Estimated by a model fitted to DFT

When zirconium trialuminide (001) on top of tetragonal germanium dioxide (100) is calculated with ML-estimated r2SCAN+rVV10 (remark: this method failed a lab check: work of separation), the separation work is 2.76 J/m².
We ran ML-estimated r2SCAN+rVV10 on P4mm BaTiO3(110) on P-4m2 AlInAs2(112) [zincblende (110)] and found that its separation work is 1.37 J/m².